Machine-learning estimates, not calculations

Crystal, Space group, Case, Method, Remark, Result
HfO2, Pca21, complex of a Nb_Hf substitution and interstitial fluorine, estimated HSE06, shallow levels aren't counted, ε(-1/-2) above the valence band maximum 4.6 eV
SiC, P63mc, "In in interstitial configuration with charge +3, 4H", ML-predicted r2SCAN, -, energy barrier for diffusion (excluding formation) 2.18 eV